Neither calculated nor measured, every value below is a machine-learned model's estimate of what the named method would find. Some random noise has been added.

[ML-estimated r2SCAN+rVV10] The impurity-modified work of separation for the Bi(0001)/orthorhombic perovskite-type LaScO3(010) interface after the addition of 6.1 H atoms per square nanometre (remark: this method failed a lab check: a work of adhesion's change between two substrates) is 0.29 J/m².
According to ML-estimated HSE06, the binding energy (neutral pair relative to its separate neutral parts, positive if bound) for Br occupying one Se site and a single Si atom replacing Se on neighbouring sites in monolayer WSe2 equals 1.58 eV.
The ML-estimated HSE06 number for the defect binding energy (pair and separate parts all uncharged, positive means bound) of a single Mn interstitial and Ta occupying one Ge site side by side in GeO2 (P3121) is 0.73 eV.
Modelling a layer of AgMg(110) on a substrate of In2O3(110) (bixbyite structure) with 6.2e14 N atoms per square centimetre sandwiched between them (remark: not checked against measurements) with ML-estimated r2SCAN, one finds that the work of separation after relaxation is 1.31 J/m2.
Estimated neutral-state binding energy for an extra Ta atom between lattice sites next to the Ni_i defect in SiGe, ordered as zinc blende (the real alloy is random) (ML-estimated HSE06): 1.1 eV.
ML-estimated r2SCAN relaxed work of separation for the Pt(111)/PtCoO2(01-12) (delafossite structure) interface after the addition of an amount of H equivalent to 1/2 ML (remark: not checked against measurements): 1.06 J/m².
The ML-estimated HSE06 functional places the interstitial-to-cluster binding energy for a vacancy decorated with four N on adjacent substitutional sites in Ge (Fd-3m) with the Fe_i defect attached (remark: all defects neutral) at about 1.06 eV.
According to ML-estimated HSE06, the binding energy (neutral pair relative to its separate neutral parts, positive if bound) for F occupying one Ge site as a nearest neighbour of interstitial vanadium in SiGe equals 2.64 eV.
The ML-estimated HSE06 neutral complex binding energy for an extra Au atom on the monolayer next to In on the W sublattice in monolayer WS2 is 1.5 eV.
The ML-estimated HSE06 result for the binding energy (drop in energy from two distant neutral defects to one neutral pair) of a complex of one Zn atom in place of a host Ce atom and an interstitial H atom at nearest-neighbour separation in fluorite CeO2 is about 3.6 eV.
System: Ga2O3(100) (β-gallia structure) coated with Rh(001), with 8.5 atoms of N per square nanometre at the boundary (remark: this method failed a lab check: a work of adhesion's change between two substrates); functional: ML-estimated r2SCAN+rVV10; relaxed interfacial work of separation: 0.65 J/m2.
The ML-estimated HSE06 data give the pair dissociation energy (energy needed to split the neutral pair into isolated neutral defects) for Si (Fd-3m) with La occupying one Si site sitting right next to Al occupying one Si site as 1.17 eV.
ML-estimated r2SCAN predicts the interface segregation energy (referenced to the dopant inside the semiconductor, negative if the best interface site attracts it) for interstitial Mo at the buried interface of Nb-covered Si(001) (remark: an idealized interface) to be -2.4 eV.
Going by ML-estimated r2SCAN+rVV10, the relaxed interfacial work of separation for Ca(111) on Ti-ended Ti2AlC(0001) (211 MAX structure) with S at a coverage of 1.57 ML between them (remark: this method has passed no lab check, and failed one on pairs that react) should be 1.9 J/m2.
Within the ML-estimated r2SCAN approximation, the relaxed work of separation (impurity left on the energetically preferred surface) for an overlayer of Pt(111) on YF3(010) (β-YF3 structure) with B at a coverage of 0.80 ML at the buried interface (remark: not checked against measurements) takes the value 0.12 J/m².
We consider the amorphous Sc0.9Hf0.1O1.55/Si(001) interface with interstitial S (remark: an idealized interface; a learned potential made the glass), for which the ML-estimated r2SCAN segregation energy (energy change on moving the dopant from inside the semiconductor to its most stable interface site) is -2.45 eV.
